ML estimates for possibly hypothetical materials (not first-principles results).

compound  symmetry  theory  incompressibility [GPa]
triclinic Y₂Fe₃GaO₈  P1̄  ML-r2SCAN  165
cubic V₃Fe₃B  Fd3̄m  ML-r2SCAN  178
monoclinic SrZnFe₄O₈  P2₁  ML-r2SCAN+U  75
tetragonal Ba₄Cd₃SbTe₂F₁₃  P4/nmm  ML-r2SCAN+rVV10  65
monoclinic C₈H₈BiCl₃Br₄  Pm  ML-r2SCAN+rVV10  12
hexagonal Ca₈Sm₁₂Ir₉Rh₃  P6̄m2  ML-r2SCAN  69
trigonal Ge₆Te₂₉Pd₃Au₁₆  P3̄m1  ML-r2SCAN+rVV10  46
orthorhombic CaIn₇IrPt  Amm2  ML-r2SCAN+rVV10  78
SrAl4Pd  Cmcm  ML-r2SCAN  71
monoclinic RaAg₂CuF₆  P2₁/c  ML-r2SCAN  56
triclinic Ga₅SnAs₃Te  P1  ML-r2SCAN+rVV10  63
K3B5O8(OH)2  Fdd2  ML-r2SCAN  41